# Estimates from a network trained on simulations for known or invented materials (not first-principles results)

We ran ML-r²SCAN+rVV10 with HSE06 band edges on Se on In's site in InCrSe3 (Pnma) (remark: further charges may be stable) and found that its (0/−) charge transition level above the VBM is 1.0 eV.
When a-N0.7Sc0.3O1.85/gallium nitride is calculated with ML-r²SCAN with hybrid band edges (remark: a learned potential made the glass; this method failed a lab check), the ΔEc (barrier for electrons) is 2.3 eV.
When a neutral Al vacancy in BiAlO3 (I4/mcm) (Al-rich) is calculated with ML-r2SCAN meta-GGA, the E_f is 10.9 eV.
We ran ML-HSE06 hybrid DFT on a nitrogen-for-tellurium substitution (NTe) in tetragonal InPTe3 (P41212) (remark: further charges may be stable) and found that its (0/−) charge transition level above the VBM is 0.2 eV.
When a neutral magnesium vacancy defect (VMg) in orthorhombic MgNi2Sn4 (Cmcm) (Mg-rich) is calculated with ML-r²SCAN+rVV10, the E_f is 1.0 eV.
When triclinic As6Cd6Ga18Mg3Sb26 (P1) (at 300 K) is calculated with ML-r²SCAN+rVV10, the lattice thermal conductivity κl in the absence of isotopic disorder is 5 W/m-K.
We ran ML-r2SCAN meta-GGA on orthorhombic Au4Ca2IrLa6Ti (Imm2) and found that its bulk elastic modulus is 49 GPa.
We ran ML-r2SCAN meta-GGA on the (211) facet of tetragonal Au2Mg4Sr (P42/mnm) and found that its surface energy per unit area is 0.8 J m⁻².
When monoclinic Ca2Ge6Y (C2/m) is calculated with ML-r2SCAN meta-GGA, the plasma frequency ωp is 3.0 eV.
We ran an ML model of the study of adsorption in HSE06 (starting from r²SCAN's structures) on the (110) facet of fergusonite HoNbO4 and found that its OH adsorption energy (HSE06) is 1.8 eV.
We ran ML-r²SCAN+rVV10 on orthorhombic SbSn3Te4 (Cmmm) and found that its shear modulus μ is 20 GPa.
We ran ML-r²SCAN+rVV10 on rhombohedral NiPtTe3 (R-3m) and found that its estimated bandgap is 0.0 eV.
We ran ML-PBEsol + SOC on CrB-type IrTh and found that its bulk resistivity at room temperature is 14 μΩ-cm.
We ran ML-r²SCAN+rVV10 with HSE06 band edges on Ag(111) on La-ended La2SiO5(010) (X1 oxyorthosilicate structure) and found that its Schottky barrier height for electrons is 2.6 eV.
When amorphous (SnO2)0.598(In2O3)0.22(GeO2)0.183 is calculated with ML-r²SCAN+rVV10 (remark: a learned potential made the glass), the ρ is 6.4 g/cm³.
When tetragonal F12K4Mn2Pd (I41/amd) (at 300 K) is calculated with ML-r²SCAN+U, the lattice thermal conductivity κl in the absence of isotopic disorder is 0.9 W/m-K.
We ran ML-r²SCAN and r²SCAN+rVV10 on orthorhombic AsRb (P212121) and found that its static dielectric constant κ is 10.
When tetragonal Al2AsS4 (P4/nnc) is calculated with ML-r²SCAN and r²SCAN+rVV10, the high-frequency dielectric constant ε∞ is 6.1.
When bismuth(0001)/N-terminated molybdenum mononitride (11−20) is calculated with ML-r²SCAN+rVV10 (remark: this method failed a lab check), the work of separation W_sep is 0.4 J m⁻².
When the (100) facet of monoclinic ordered AuTe0.5S0.5 (Cm) is calculated with ML-r²SCAN+rVV10, the surface energy per unit area is 0.3 J m⁻².
When a lead-for-bismuth substitution (PbBi) in rhombohedral Bi2MgSe4 (R-3m) is calculated with ML-r²SCAN+rVV10 with HSE06 band edges (remark: further charges may be stable), the (0/−) charge transition level above the VBM is 0.0 eV.
We ran ML-r2SCAN meta-GGA on largely disordered CuNb on an a-ZrO2 substrate, interfacial oxygen 7 nm⁻² (remark: a learned potential made the glass; this method failed a lab check) and found that its eWF is 4.2 eV.
We ran ML-r2SCAN meta-GGA on the (111) facet of cubic Ca3F9Y (Pm-3m) (from the bulk band edges) and found that its ionization potential (IP) is 8.8 eV.
When a lithium-for-tin substitution (LiSn) in orthorhombic Ca3Se4Sn (Pmmm) is calculated with ML-r²SCAN+rVV10 with HSE06 band edges (remark: further charges may be stable), the (0/−) charge transition level above the VBM is 0.0 eV.
We ran ML-r²SCAN+rVV10 on KY2PTe2 (P1) and found that its mh* is 0.5 m₀.
When triclinic C32H28Br2CuN4 (P-1) is calculated with ML-HSE06 hybrid DFT, the high-frequency dielectric constant ε∞ is 3.1.
When cubic O6SbScSr2 (Fm-3m) is calculated with ML-HSE06 hybrid DFT, the estimated bandgap is 5.7 eV.
We ran ML-r²SCAN with HSE06 band edges on Pt3Zn on ZnS(001) (remark: this method failed a lab check) and found that its Schottky barrier height for electrons is 1.6 eV.
When tetragonal Ru3ScV2 (P4/mmm) is calculated with ML-r2SCAN meta-GGA, the ΔEf is -0.4 eV per atom.
We ran ML-r2SCAN meta-GGA on the (112) surface of IrCuSi (Pnma) and found that its workfunction is 5.0 eV.
We ran ML-r²SCAN+rVV10 with HSE06 band edges on the titanium disilicide (111) (Fddd)/lutetium pyrosilicate (110) interface (remark: this method failed a lab check) and found that its Schottky barrier height for electrons is 2.1 eV.
We ran ML-r²SCAN+rVV10 on manganese selenide (100) on a rhombohedral lanthanum aluminate (11-20) substrate (remark: this method failed a lab check) and found that its work of separation W_sep is 1.1 J m⁻².